In place of calculations or measurements, all entries below give a machine-learned model's estimate of what the named method would yield. Some random noise has been added.

Estimated r2SCAN | a film of Sb(0001) on Si-terminated W$_{5}$Si$_{3}$(110) with 12.0 atoms of oxygen per square nanometre at the interface (remark: not checked against measurements) | interfacial work of separation | 0.1 J/m²
In estimated r2SCAN, the interface segregation energy (referenced to the dopant inside the semiconductor, negative if the best interface site attracts it) associated with a single copper interstitial at the interface that SiGe$_{3}$(001) forms with Al$_{0.7}$Ca$_{0.3}$O$_{1.35}$ (remark: an idealized interface; a learned potential made the glass) is about -0.9 eV.
As for the Ta_i defect at the buried interface of Mo$_{3}$Si-covered Si(111) (remark: an idealized interface), the segregation energy per dopant atom with estimated r2SCAN comes out at about -2.0 eV.
The estimated r2SCAN functional places the relaxed separation energy per unit area for Cu(111) deposited over an amount of magnesium equivalent to 0.25 ML on MoB$_{2}$(10-14) (remark: not checked against measurements) at 1.64 J/m².
The dopant segregation energy for an interface between HfN and SiGe(110) containing the oxygen interstitial (remark: an idealized interface), according to estimated r2SCAN, is about -2.21 eV.
Result for Mg substituting for Ge adjacent to Ca substituting for Ge in zinc blende Si₀.₅Ge₀.₅ (an ordered alloy), estimated HSE06 level, binding energy (energy cost of separating the pair) for neutral pair from neutral constituents: 1.4 eV.
With the estimated r2SCAN functional, the impurity-modified work of separation for a layer of Sb(0001) on a substrate of B-terminated ZrB$_{2}$(0001) with nitrogen at 1 monolayer coverage sandwiched between them (remark: not checked against measurements) works out to 0.0 J/m².
Q: What is the estimated r2SCAN segregation energy (best interface site versus semiconductor bulk, negative values favour pile-up) for a substitutional gallium atom at the interface that Si(100) forms with Sc$_{0.6}$La$_{0.4}$O$_{1.5}$ (remark: an idealized interface; a learned potential made the glass)? A: about -0.17 eV.
The pair binding energy for a complex of the boron adatom and an adsorbed aluminum atom at nearest-neighbour separation in 1L-MoS$_{2}$ (remark: all defects neutral), according to estimated HSE06, is 1.1 eV.
Method: estimated r2SCAN; property: minimum segregation energy (interface minus semiconductor interior, at the most favourable site); structure: tellurium substituting for Si at the junction of PdGe and Si(100) (remark: an idealized interface); value: -1.93 eV.
